Surrogate-model predictions

rhombohedral KErTe$_{2}$ (0001)/rhombohedral Fe$_{2}$O$_{3}$ (0001) interface | ML-predicted r2SCAN+rVV10 | work of separation W$_{sep}$ 0.8 J m⁻²
tetragonal NbAs (001)/orthorhombic RuP$_{2}$ (010) interface | ML-predicted r2SCAN+rVV10 (remark: this method failed a lab check: work of separation) | work of separation W$_{sep}$ 3.88 J m⁻²
I41/amd YPO4(110) on R-3c Fe2O3(0001) | ML-predicted r2SCAN+rVV10 | work of separation W$_{sep}$ 0.77 J m⁻²
cubic InP (100)/monoclinic Gd$_{3}$BiO$_{3}$ (100) interface | ML-predicted r2SCAN+rVV10 | work of separation W$_{sep}$ 1.06 J m⁻²
C2/m Nb6C5(110) on I41/amd Mg2NF(101) | ML-predicted r2SCAN+rVV10 (remark: this method failed a lab check: work of separation) | work of separation W$_{sep}$ 1.43 J m⁻²
monoclinic Te$_{2}$O$_{5}$ (001)/rhombohedral NaInSe$_{2}$ (11$\bar{2}$0) interface | ML-predicted r2SCAN+rVV10 | work of separation W$_{sep}$ 0.72 J m⁻²
cubic YbHg (110)/hexagonal FeSn (0001) interface | ML-predicted r2SCAN+rVV10 | work of separation W$_{sep}$ 2.09 J m⁻²
P63/mmc Hf(10-10) on C2/m Ni3Sn4(100) | ML-predicted r2SCAN+rVV10 | work of separation W$_{sep}$ 4.14 J m⁻²
monoclinic MoO$_{2}$ (010)/trigonal AgScSe$_{2}$ (10$\bar{1}$2) interface | ML-predicted r2SCAN+rVV10 (remark: this method failed a lab check: work of separation) | work of separation W$_{sep}$ 0.51 J m⁻²
P-6m2 MoP(0001) on I4/mmm KAgO(101) | ML-predicted r2SCAN+rVV10 (remark: this method failed a lab check: work of separation) | work of separation W$_{sep}$ 0.98 J m⁻²
monoclinic CuAl (001)/cubic TiPtGe (100) interface | ML-predicted r2SCAN+rVV10 (remark: this method failed a lab check: work of separation) | work of separation W$_{sep}$ 3.13 J m⁻²
rhombohedral ZnPdF$_{6}$ (01$\bar{1}$2)/orthorhombic Si$_{2}$N$_{2}$O (100) interface | ML-predicted r2SCAN+rVV10 | work of separation W$_{sep}$ 2.66 J m⁻²
cubic SrMg (110)/trigonal Ta$_{2}$C (01$\bar{1}$1) interface | ML-predicted r2SCAN+rVV10 | work of separation W$_{sep}$ 1.93 J m⁻²
rhombohedral Y$_{2}$C (0001)/rhombohedral NiS (11$\bar{2}$0) interface | ML-predicted r2SCAN+rVV10 | work of separation W$_{sep}$ 3.62 J m⁻²
3C-Ag (110)/hexagonal WN (10$\bar{1}$0) interface | ML-predicted r2SCAN+rVV10 | work of separation W$_{sep}$ 1.37 J m⁻²
orthorhombic VB (001)/orthorhombic Ru$_{5}$Si$_{3}$ (010) interface | ML-predicted r2SCAN+rVV10 | work of separation W$_{sep}$ 5.68 J m⁻²